| Compound | Space group | Method | Cohesion energy calculated with SO coupling [eV atom⁻¹] |
|---|---|---|---|
| Ga$_2$Pt$_9$Cr | P1 | ML-r2SCAN | 5.0 |
| HgGaIO6 | P-31c | ML-r²SCAN+rVV10 | 3.3 |
| rhombohedral Fe2Cu4Bi2IrRh8 | R-3m, #166 | ML-r2SCAN | 4.6 |
| MnBi$_2$F$_{12}$ | P$\bar{1}$ | ML-r²SCAN+rVV10 | 3.5 |